Estimated by a model fitted to DFT

| Formula | Symmetry | System | Method | Result |
|---|---|---|---|---|
| monoclinic hafnium dioxide | P21/c, No. 14 | substitutional N on the O site complexed with a missing Hf atom | ML-predicted DFT-HSE06 | binding energy of the complex (> 0 is attractive) for (N_{O}–V_{Hf})^5- from N_{O}^- + V_{Hf}^4- -1.02 eV |
| 4H-SiC | P63mc | Ge on C's site next to Mg on Si's site | estimated DFT-HSE06 | binding energy of the complex (> 0 is attractive) for neutral defects 1.12 eV |
| α-aluminium oxide | R-3c, No. 167 | substitutional Mg on the Al site complexed with substitutional P on the Al site | surrogate DFT-HSE06 | binding energy of the complex (> 0 is attractive) for (Mg_{Al}–P_{Al})^2+ from Mg_{Al}^0 + P_{Al}^2+ 0.43 eV |
| diamond cubic elemental silicon | Fd-3m, No. 227 | P on a lattice site complexed with Mn in an interstitial position | ML-estimated DFT-HSE06 | binding energy of the complex (> 0 is attractive) for (P_{Si}–Mn_{i})^+ from P_{Si}^+ + Mn_{i}^0 0.11 eV |
| wurtzite GaN | P63mc | Si on N's site next to a vacancy of N | ML-estimated DFT-HSE06 | binding energy of the complex (> 0 is attractive) for (Si_{N}–V_{N})^3+ from Si_{N}^+ + V_{N}^2+ 0.19 eV |
| beta-trisilicon tetranitride | - | Be in an interstitial position complexed with K in an interstitial position | estimated DFT-HSE06 | binding energy of the complex (> 0 is attractive) for (Be_{i}–K_{i})^+ from Be_{i}^0 + K_{i}^+ 0.58 eV |
| 2H-molybdenum(IV) sulfide | P63/mmc, No. 194 | substitutional Ca on the Mo site complexed with substitutional P on the Mo site | estimated DFT-HSE06 | binding energy of the complex (> 0 is attractive) for (Ca_{Mo}–P_{Mo})^0 from Ca_{Mo}^0 + P_{Mo}^0 1.06 eV |
| wurtzite zinc(II) oxide | - | substitutional Cl on the O site complexed with substitutional P on the O site | ML-predicted DFT-HSE06 | binding energy of the complex (> 0 is attractive) for neutral defects 1.54 eV |
| 2H-aluminium nitride | - | substitutional Si on the Al site complexed with Li in an interstitial position | ML-predicted DFT-HSE06 | binding energy of the complex (> 0 is attractive) for (Si_{Al}–Li_{i})^0 from Si_{Al}^+ + Li_{i}^- 1.42 eV |
| beta-Ga2O3 | C2/m | Lu on Ga's site next to Se on O's site | ML-estimated DFT-HSE06 | binding energy of the complex (> 0 is attractive) for (Lu_{Ga}–Se_{O})^4+ from Lu_{Ga}^0 + Se_{O}^4+ 0.07 eV |
| rock-salt magnesia | - | substitutional Li on the Mg site complexed with K in an interstitial position | ML-estimated DFT-HSE06 | binding energy of the complex (> 0 is attractive) for (Li_{Mg}–K_{i})^+ from Li_{Mg}^0 + K_{i}^+ 0.58 eV |
| rutile titania | P42/mnm, No. 136 | substitutional Al on the Ti site complexed with substitutional Si on the O site | estimated DFT-HSE06 | binding energy of the complex (> 0 is attractive) for (Al_{Ti}–Si_{O})^+ from Al_{Ti}^- + Si_{O}^2+ 0.75 eV |